CuZn(110) on ZrSi(111) (FeB structure) | ML-r2SCAN+rVV10 (remark: this method failed a lab check) | ideal work of separation 2.63 J m⁻²
Ag(111) on a WC-terminated W2C(110) substrate | ML-r2SCAN+rVV10 (remark: this method failed a lab check) | ideal work of separation 2.45 J m⁻²